Predictions of a model fitted to DFT.

Task: estimate the ML-BEEF-vdW, on RPBE's structures result for a Sc$_{2}$GeSe(0001) slab in R-3m.
Answer: O adsorption energy (BEEF-vdW) -1.65 eV

Q: What does ML-r²SCAN+rVV10 with HSE06 band edges give for the GeSb$_{2}$Te$_{4}$(0001) (R-3m)/LaSeF(0001) (P6$_{3}$/mmc) interface?
A: The barrier height for holes going from GeSb$_{2}$Te$_{4}$ to LaSeF is 0.15 eV.

Task: estimate the ML-DFT (r2SCAN) result for IrFeYSi$_{2}$ in P-1.
Answer: bulk resistivity at room temperature 60 uOhm cm

Q: What does ML-DFT (r2SCAN) give for Zn$_{2}$Ag$_{9}$V in P4/mmm?
A: The G-modulus is 30.6 GPa.

Q: What does ML-HSE06+SOC give for the interface of SiGe (Ge fraction 0.84375) with GeSn (Sn fraction 0.125) on a (110) ZnSe$_{0.5625}$Te$_{0.4375}$ substrate (remark: this method failed a lab check)?
A: The barrier height for holes going from Si$_{0.15625}$Ge$_{0.84375}$ to Ge$_{0.875}$Sn$_{0.125}$ is -0.11 eV.

Task: estimate the ML-DFT (r2SCAN) result for a neutral O vacancy in Ra2YNbO6 in Cc (O-rich).
Answer: ΔE$_{f}$ 6.57 eV

Q: What does ML-DD-r²SCANH with spin-orbit coupling give for In$_{2}$MgS$_{4}$ in P2$_{1}$/c?
A: The estimated E$_{gap}$ is 3.28 eV.

Task: estimate the ML-DFT (r2SCAN) result for NbNi2P2 in P-3m1.
Answer: estimated E$_{gap}$ 0.00 eV